# Estimates from a network trained on simulations for possibly hypothetical materials (not first-principles results)

At the ML-r²SCAN level, Mg₃Zn₂HgS₅O (#9) shows a lattice contribution to the thermal conductivity at 300 K (directional average, single isotope per element, r2SCAN + BTE) of 3.11 W/(m·K).
At the ML-r2SCAN+rVV10 level, Sr₄In₂Te₂Se₅ (#127) shows a lattice contribution to the thermal conductivity at 300 K (directional average, single isotope per element, r2SCAN + BTE) of 1.06 W/(m·K).
At the ML-r²SCAN level, SrSn₄Se₃S₃ (#146) (temperature: 300) shows a lattice contribution to the thermal conductivity at 300 K (directional average, single isotope per element, r2SCAN + BTE) of 0.64 W/(m·K).
At the ML-r²SCAN level, Cu₂CdSiSeTe₃ (#2) (T = 300 K) shows a κ_lat without phonon-isotope scattering of 2.98 W/(m·K).
At the ML-r2SCAN+U level, NaGe₂VO₆ (#15) (T = 300 K) shows a κ_lat without phonon-isotope scattering of 5.1 W/(m·K).
At the ML-r²SCAN level, Sm2TiO5 (Pnma) (at 300 K) shows a κ_lat without phonon-isotope scattering of 6.4 W/(m·K).
According to ML-r²SCAN, CaZrSnO₅ (#2) has a lattice contribution to the thermal conductivity at 300 K (directional average, single isotope per element, r2SCAN + BTE) of 2.06 W/(m·K).
According to ML-r²SCAN, CsHP₂O₆ (#2) has a lattice contribution to the thermal conductivity at 300 K (directional average, single isotope per element, r2SCAN + BTE) of 0.90 W/(m·K).
According to ML-r²SCAN, Co(SO₄)F (#161) (T = 300 K) has a κ_lat without phonon-isotope scattering of 3.3 W/(m·K).
According to ML-r²SCAN, Y3Lu5O12 (R-3) (temperature: 300) has a lattice contribution to the thermal conductivity at 300 K (directional average, single isotope per element, r2SCAN + BTE) of 11.3 W/(m·K).
According to ML-r²SCAN, Be₈I₃BrN₄ (#12) (T = 300 K) has a κ_lat without phonon-isotope scattering of 7.4 W/(m·K).
According to ML-r2SCAN+rVV10, MgGe₂Si₃ (#151) (T = 300 K) has a κ_lat without phonon-isotope scattering of 9.2 W/(m·K).
At the ML-r²SCAN level, AgMg2LaS4 (I-42m) (at 300 K) shows a κ_lat without phonon-isotope scattering of 1.56 W/(m·K).
At the ML-r²SCAN level, MgRh₆SiO₁₂ (#148) (temperature: 300) shows a lattice contribution to the thermal conductivity at 300 K (directional average, single isotope per element, r2SCAN + BTE) of 31.8 W/(m·K).
At the ML-r²SCAN level, ScTa₂MoO₆ (#63) (temperature: 300) shows a lattice contribution to the thermal conductivity at 300 K (directional average, single isotope per element, r2SCAN + BTE) of 19.0 W/(m·K).
According to ML-r2SCAN+rVV10, AuAsI (P-1) (at 300 K) has a κ_lat without phonon-isotope scattering of 1.32 W/(m·K).
According to ML-r²SCAN, YCaO₂F (#160) (temperature: 300) has a lattice contribution to the thermal conductivity at 300 K (directional average, single isotope per element, r2SCAN + BTE) of 10.2 W/(m·K).
According to ML-r²SCAN, AgBO₂ (silver metaborate) (#12) (T = 300 K) has a κ_lat without phonon-isotope scattering of 2.78 W/(m·K).
At the ML-r²SCAN level, AgTaSeO₆ (#149) (T = 300 K) shows a κ_lat without phonon-isotope scattering of 2.17 W/(m·K).
At the ML-r²SCAN level, Al2Ni3Ag2PdS12 (C2/m) (at 300 K) shows a κ_lat without phonon-isotope scattering of 3.9 W/(m·K).
At the ML-r²SCAN level, YAgHg₄S₆ (#70) (temperature: 300) shows a lattice contribution to the thermal conductivity at 300 K (directional average, single isotope per element, r2SCAN + BTE) of 0.54 W/(m·K).
At the ML-r2SCAN+rVV10 level, Fr₂Eu₂CuPdCl₁₀ (#2) shows a lattice contribution to the thermal conductivity at 300 K (directional average, single isotope per element, r2SCAN + BTE) of 0.51 W/(m·K).
According to ML-r²SCAN, Ge₂Si₃O₆(PoO₃)₂ (#198) (temperature: 300) has a lattice contribution to the thermal conductivity at 300 K (directional average, single isotope per element, r2SCAN + BTE) of 1.84 W/(m·K).
At the ML-r²SCAN level, NaNbO₃ (sodium niobate) (#14) (T = 300 K) shows a κ_lat without phonon-isotope scattering of 2.30 W/(m·K).